B63P27Al10 glass; ML-r²SCAN (remark: a learned potential made the glass); formation energy: -0.1 eV/atom
PbSnO3–CaSnO3 heterointerface, strained to La0.5Bi0.5LuO3 (001); an ML model of a dielectric-dependent hybrid with spin–orbit coupling (remark: this method failed a lab check); hole barrier from the first layer into the second: 1.1 eV
SnO2/Ga2O3-doped In2O3 glass (5.8 mol% SnO2 and 4.9 mol% Ga2O3); ML-r2SCAN+rVV10 (remark: a learned potential made the glass); Young's modulus: 110 GPa
SiGe (110) covered by InAs (100); ML-r2SCAN+rVV10 with HSE06 band edges; valence offset (film less substrate): -0.3 eV
La2O3-HfO2-ZrO2 glass (molar ratio 72.4:17.2:10.3); ML-r2SCAN+rVV10 (remark: a learned potential made the glass); Young's modulus: 85 GPa
Cu3Au (111)/Ga2O3 (01−12) (corundum type) interface; ML-r2SCAN+rVV10 with HSE06 band edges; electron barrier: 1.5 eV
Zr3In/amorphous ZrO2 interface, with 2 interfacial O atoms per nm²; ML-r²SCAN (remark: a learned potential made the glass; this method failed a lab check); effective work function: 3.6 eV
NdGeTaO6 (P312, trigonal); ML-PBE0; formation energy: -2.8 eV per atom
Ge64Te16Sb12Se8 glass; ML-r2SCAN with HSE06's shift (remark: a learned potential made the glass; this method failed a lab check); predicted Tauc gap: 0.3 eV
HfTi2(10-11) slab (P6/mmm, hexagonal); ML-RPBE; adsorption energy of H by RPBE: -1.0 eV
MgFeTeO6 (Pmn21); ML-HSE; electronic permittivity: 5.3
Ni2InSnO6 (Fdd2, orthorhombic); ML-HSE; predicted band gap: 1.2 eV